Machine-learning estimates, not calculations

HfO2 in Pca21, Ba on Hf's site next to Ta on Hf's site
functional: ML-DFT-HSE06
binding energy ((Ba_Hf-Ta_Hf) (q = -7) from Ba_Hf (q = -2) + Ta_Hf (q = -5), energy released on pairing): -1.01 eV

MgO (magnesium oxide) in Fm-3m, #225, Al_Mg–S_O pair
functional: ML-DFT-HSE06
remark: shallow levels aren't counted
(+3/+1) thermodynamic transition level above the valence band edge: 0.15 eV

ZnSe (zinc selenide) in F-43m, #216, diffusion of the Y_Zn-V_Zn complex, zinc-blende, -1 charge state
functional: ML-predicted DFT-r2SCAN
migration barrier: 1.62 eV

corundum (alumina), Ti_Al–Cu_i pair
functional: ML-DFT-HSE06
binding energy ((Ti_Al-Cu_i) (q = +4) from Ti_Al (q = +1) + Cu_i (q = +3), energy released on pairing): -1.2 eV

wurtzite GaN in P63mc, Mn on Ga's site next to Sr on Ga's site
functional: surrogate DFT-HSE06
binding energy ((Mn_Ga-Sr_Ga) (q = 0) from Mn_Ga (q = +1) + Sr_Ga (q = -1), energy released on pairing): 0.91 eV

rutile SnO2 in P42/mnm, Ba on Sn's site next to La on Sn's site
functional: ML-DFT-HSE06
remark: shallow levels aren't counted
(−1/−2) thermodynamic transition level above the valence band edge: 1.67 eV

SiC (silicon carbide) in P6_3mc, #186, diffusion of the Ru_C-V_C complex, 4H, neutral
functional: surrogate DFT-r2SCAN
migration barrier: 4.71 eV

YOF in R-3m, Sn migration by the interstitial mechanism, rhombohedral, charge 0
functional: ML-predicted DFT-r2SCAN
migration barrier: 1.58 eV

2H-molybdenum disulfide, P_Mo–Se_S pair
functional: estimated DFT-HSE06
binding energy (EF at the CBM, energy released on pairing): 0.07 eV

ZnTe in F-43m, Ta migration by the interstitial mechanism, zinc-blende, charge 0
functional: estimated DFT-r2SCAN
migration barrier: 1.42 eV

c-boron nitride, Fe_i–O_i pair
functional: estimated DFT-HSE06
binding energy ((Fe_i-O_i) (q = +1) from Fe_i (q = +1) + O_i (q = 0), energy released on pairing): 1.02 eV

AlAs in F-43m, O migration by the vacancy mechanism, zinc-blende, on As's site, paired with a vacancy of As, charge -2
functional: surrogate DFT-r2SCAN
migration barrier: 3.07 eV

alpha-quartz GeO2 in P3121, C on Ge's site next to interstitial K
functional: ML-DFT-HSE06
remark: shallow levels aren't counted
(+2/+1) thermodynamic transition level above the valence band edge: 0.47 eV

zinc-blende GaAs in F-43m, Y on Ga's site next to Zn on Ga's site
functional: ML-predicted DFT-HSE06
binding energy (EF at the VBM, energy released on pairing): 0.03 eV

cubic Sc2O3 in Ia-3, P on O's site next to interstitial O
functional: estimated DFT-HSE06
binding energy ((P_O-O_i) (q = +3) from P_O (q = +3) + O_i (q = 0), energy released on pairing): 5.41 eV

wurtzite beryllium oxide in P6_3mc, #186, Ba_Be–V_Be pair
functional: ML-predicted DFT-HSE06
binding energy ((Ba_Be-V_Be) (q = 0) from Ba_Be (q = 0) + V_Be (q = 0), energy released on pairing): 3.05 eV